Machine-learning estimates, not calculations

ML-predicted HSE06 run on bixbyite In2O3, Mg on In's site next to S on O's site finished: binding energy (attraction positive) for Mg_In(-1) + S_O(+4) → Mg_In–S_O(+3) = 2.6 eV